Learned estimates of DFT results for possibly hypothetical materials (not first-principles results).

We ran ML-r2SCAN meta-GGA on Sr2Cu3Al4Sb in P-4m2 and found that its sunlight absorbed by an opaque piece is 39.4 %.
When WIn2HoRb5O11 in P1 is calculated with ML-r²SCAN+rVV10, the density is 5.84 g/cm³.